None of the values below was calculated or measured; each is a machine-learned estimate of what the named method would yield. Some random noise has been added.

For the Pd interstitial immediately neighbouring one Zn atom in place of a host Ge atom in SiGe (F-43m), ML-estimated HSE06 gives the binding energy (drop in energy from two distant neutral defects to one neutral pair) as about 1.5 eV.
In this work, the work of separation (relaxed separated slabs minus the joined interface, per unit area, with the impurity on its preferred side) for the Pd(111)/Al-ended LiAlO2(101) (γ-LiAlO2 structure) junction incorporating C at a coverage of 0.85 ML (remark: not checked against measurements) at the ML-estimated r2SCAN level is 0.7 J/m².
In the case of the W/SiGe(110) interface with a single O interstitial (remark: an idealized interface), the bulk-to-interface segregation energy from ML-estimated r2SCAN is about -1.16 eV.
At the ML-estimated r2SCAN+rVV10 level, the relaxed adhesion energy (work per area to split the interface, minimized over which surface keeps the impurity) for rock salt-type TaN(001) coated with Mo(110), with Zr at a dose of 5.2e14 cm^-2 at the boundary (remark: this method has passed no lab check, and failed one on pairs that react) is about 2.29 J/m2.
As for a single Na interstitial at the buried interface of ZrSi-covered Si(110) (remark: an idealized interface), the interfacial segregation energy with ML-estimated r2SCAN comes out at -0.4 eV.
Method: ML-estimated HSE06; property: neutral complex binding energy; structure: the Mo interstitial as a nearest neighbour of the P_As substitutional defect in In0.5Ga0.5As, with In and Ga in alternate (001) planes (the real alloy is mostly random); value: 0.50 eV.
